Calculated results with some random noise added

formula; case; functional; (-/+) level relative to the valence band maximum [eV]
wurtzite GaN; Ca_Ga-F_N complex; approximate HSE; 3.04